Estimates for ideal, clean interfaces

film of ZrB2(10-11) on MgAl2C2(0001)
functional: ML-r2SCAN+rVV10
remark: this method failed a lab check: work of separation
work of separation (WoS): 2.3 J/m^2

film of NiSi3P4(100) on TlF(100)
functional: ML-r2SCAN+rVV10
work of separation (WoS): 0.3 J/m^2

film of FePt(100) on Pb2OClF(010)
functional: ML-r2SCAN+rVV10
remark: this method failed a lab check: work of separation
work of separation (WoS): 0.8 J/m^2

film of NbSe2(0001) on RbLuSe2(10-14)
functional: ML-r2SCAN+rVV10
remark: this method failed a lab check: work of separation
work of separation (WoS): 0.4 J/m^2